Values estimated by a neural network for known or invented materials (not simulated directly):

Task: estimate the ML-r²SCAN+rVV10 with HSE06 band edges result for the MoSe2 (0001) (P6_3/mmc)/ZnWO4 (110) (P2/c) interface.
Answer: barrier height for holes going from MoSe2 to ZnWO4 3.35 eV